Machine-learning estimates, not calculations

- rock-salt MgO, single Cr interstitial paired with a single Li atom replacing Mg at nearest-neighbour distance: ML-estimated HSE06 association energy for Li_Mg(-1) + Cr_i(+1) → Li_Mg–Cr_i(0) 0.87 eV